| crystal | symmetry | functional | remark | predicted bandgap energy [eV] |
|---|---|---|---|---|
| tetragonal Mg6V2In12Fe3Sb9 | P4mm, #99 | ML-r²SCAN | - | 0.00 |
| ReCoAs2 | Pmc21 | ML-r²SCAN | - | 0.00 |
| tetragonal Sr6Sm6AlGa2 intermetallic | P4/mbm, #127 | ML-r²SCAN+rVV10 | 4f levels left out | 0.00 |
| monoclinic Nb2NiGeSi | C2/m, #12 | ML-r²SCAN | - | 0.00 |